- In0.3125Al0.6875As0.25P0.75/Zn0.75Mg0.25Se on Zn0.1875Mg0.8125S(001): ML-HSE06 + SOC (remark: this method failed a lab check) electron barrier from In₀.₃₁₂₅Al₀.₆₈₇₅As₀.₂₅P₀.₇₅ into Zn₀.₇₅Mg₀.₂₅Se 0.01 eV
- MgIn₂SbPSe₄ in P3m1: ML-G0W0 with spin-orbit coupling predicted band gap 1.25 eV
- NaₓAg₁₋ₓNbO₃ (x = 0.5)/NaSbO₃ heterojunction, pseudomorphic on BiAlO₃(001): an ML model of a dielectric-dependent hybrid + SOC (remark: this method failed a lab check) hole barrier from Na₀.₅Ag₀.₅NbO₃ into NaSbO₃ 1.88 eV
- cubic VN(100)/cubic PbSe(100) interface: ML-r²SCAN+rVV10 (remark: this method failed a lab check) work of separation W_sep 0.74 J/m²
- CaHg₅ in F-43m: ML-r²SCAN room-temperature resistivity 70 μΩ-cm
- AlN in P6₃mc, Cr incorporated on the Al sublattice (CrAl): ML-r²SCAN with HSE06 band edges (remark: further charges may be stable) (-/0) CTL above the VBM 3.92 eV
- tetragonal AgAuF₄(110)/hexagonal ScAl₃C₃(0001) stack: ML-r²SCAN+rVV10 with HSE06 band edges hole barrier from AgAuF₄ into ScAl₃C₃ -1.55 eV
- Ag2MgGeSe2S2 in Pmn21: ML-r²SCAN formation energy per atom -0.60 eV atom⁻¹
- Sn₃Ir₃Ca₁₁ in Pn-3, (111) surface plane: ML-r²SCAN work function Φ 2.80 eV
- amorphous Y-Zr-O (cation ratio Y:Zr = 63:37): ML-r²SCAN+rVV10 (remark: a learned potential made the glass) Young modulus 123 GPa
- Fe₃AlC in Pm-3m, (210) surface plane: ML-r²SCAN work function Φ 4.47 eV
- ScYSn in P-62m: ML-r²SCAN compression modulus 69 GPa
- HoNi₄As₂ in P4₂/mnm: ML-r²SCAN rigidity modulus 69 GPa
- amorphous Hf40Ga16Te44: ML-r²SCAN+rVV10 (remark: a learned potential made the glass) formation energy -0.52 eV atom⁻¹
- Y₂ThSiON₄ in Fmm2, (012) surface plane, from the bulk band edges: ML-HSE ionization energy 4.76 eV
- amorphous Si₂₃.₂Ta₉.₅O₆₂N₅.₄: ML-r²SCAN (remark: a learned potential made the glass) formation energy -2.73 eV atom⁻¹
- amorphous Te-Si-Bi-Ta-O (cation ratio Te:Si:Bi:Ta = 54:22:15:9): ML-r²SCAN+rVV10 (remark: a learned potential made the glass) Young modulus 51.4 GPa
- Ni₄Cu₃Si in I4/mmm: ML-r²SCAN rigidity modulus 72 GPa
- BaCu3P3 in Pm-3n: ML-r²SCAN plasma energy 4.23 eV
- tetragonal Ta₂Se(001)/hexagonal SrTa₄O₁₁(11-20) interface: ML-r²SCAN+rVV10 (remark: this method failed a lab check) work of separation W_sep 0.52 J/m²
- CuS₂/InP(100) metal-semiconductor junction: ML-r²SCAN interfacial energy σ -0.12 J/m²
- Zr2Ag on Ge(110): ML-r²SCAN with HSE06 band edges (remark: this method failed a lab check) n-type Schottky barrier 0.57 eV
- W with La in solid solution (500 K): ML-r²SCAN free energy of grain boundary segregation -2.69 eV
- Rb₂Ba₄Ti₂O₉ in P2₁: ML-r²SCAN static k value 14.3
- SrMg₂As₂ in P-3m1, (10-12) surface plane: ML-r²SCAN ionization energy 4.04 eV
- Mg₁₀Zn₈Sn₂PbO₂₃ in Cmc2₁, (110) surface plane: ML-r²SCAN ionization energy 5.18 eV
- amorphous Si12Ge4Sb4Te80: ML-r²SCAN with HSE06's shift (remark: a learned potential made the glass; this method failed a lab check) predicted Tauc gap energy ET 0.71 eV
- ZrAs/Si(111) metal-semiconductor junction: ML-r²SCAN interfacial energy σ 0.80 J/m²
- NaLiMnCl₆ in P2₁: ML-r²SCAN+U+rVV10 formation energy per atom -1.45 eV atom⁻¹
- Sr₂ScHfO₆ in C2/m: ML-r²SCAN formation energy per atom -3.34 eV atom⁻¹
- Li₂Nd₂In₄SnS₈ in P-1: ML-r²SCAN+rVV10 effective mass of electrons 0.53 mₑ
- C₅Zn₆YO₇V₃ in P2₁: ML-r²SCAN+rVV10 effective mass of electrons 2.52 mₑ